formula; space group; system; functional; remark; result
Fr2CuH3; C2/c, monoclinic; -; ML-DFT-PBEsol; -; ΔE_f -0.09 eV/atom
junction between Y0.5La0.5InO3 and CaZrO3, strained to PbZr0.25Hf0.75O3 (001); -; -; an ML model of a dielectric-dependent hybrid + SOC; this method failed a lab check; valence band offset E_v(La0.5Y0.5InO3) − E_v(CaZrO3) 0.57 eV
TiPO3; R-3, rhombohedral; Ti vacancy migration, ion charge: 1, path: the easiest; ML-HSE06 on a learned potential's paths; -; activation energy for migration 1.73 eV
α-Li2O(111)/orthorhombic Ca2SiO4(010) heterojunction; -; -; ML-r2SCAN+rVV10 with HSE06 band edges; -; valence band offset E_v(Li2O) − E_v(Ca2SiO4) 1.01 eV